Approximate values from a learned model for real and hypothetical materials

CaIr2GaSr (space group I4mm) by ML-DFT-r2SCAN -> estimated energy band gap 0.00 eV
Mn3AlN (space group Cmmm, No. 65) by ML-DFT-r2SCAN -> estimated energy band gap 0.00 eV
RbIrPbH6 (space group P3m1) by ML-DFT-r2SCAN -> estimated energy band gap 2.41 eV
Ta2Zn5Pb2O14 (space group P1, No. 1) by ML-DFT-r2SCAN -> estimated energy band gap 1.48 eV
Sr2MnO3 (space group Pca21, No. 29) by ML-DFT-r2SCAN -> estimated energy band gap 1.56 eV
P8Pd3PtO16 (space group Pmmn) by ML-r2SCAN+D4 -> estimated energy band gap 0.75 eV
Sb4O5 (space group P42/nmc) by ML-DFT-r2SCAN -> estimated energy band gap 0.78 eV
Hf3Co4Be7Si (space group Fm-3m) by ML-DFT-r2SCAN -> estimated energy band gap 0.00 eV